According to ML-HSE06, N_O in ordered Ba0.5Ca0.5CO3 (space group Pmc2_1, #26) (remark: further charges may be stable) has a charge-state transition level (0/+) referenced to the VBM of 0.61 eV.

According to ML-HSE06, the (131) surface of Na6Mn2V5Cu3O20 (space group Cmmm) (from the bulk band edges) has an ionization potential of 5.54 eV.

At the ML-r²SCAN+rVV10 level, the (101) surface of Rb2HgCd2Te4 (space group Ibam) shows a specific surface energy of 0.32 J/m².

At the ML-r²SCAN+rVV10 level, amorphous Sn73C19Ga8 oxide (remark: a learned potential made the glass) shows a modulus of elasticity in tension of 112 GPa.

At the ML model of the study of adsorption in HSE06 (starting from r²SCAN's structures) level, ScNi3As2(10-1) (space group C2/m, #12) shows a HSE06 adsorption energy of CH3 of 0.42 eV.

At the ML-r2SCAN level, Ra2SrB6O12 (space group R-3, #148) (at 300 K) shows a monoisotopic lattice thermal conductivity of 1.39 W/(m K).

At the ML-r²SCAN+rVV10 level, Ni5Ag8Te12Au5 (space group P4/mmm, #123) shows a predicted electronic band gap of 0.00 eV.

At the ML-r²SCAN with HSE06's shift level, glassy Te-In-As (5 at.% In and 3 at.% As, balance Te) (remark: a learned potential made the glass; this method failed a lab check) shows a predicted Tauc-plot optical bandgap of 0.51 eV.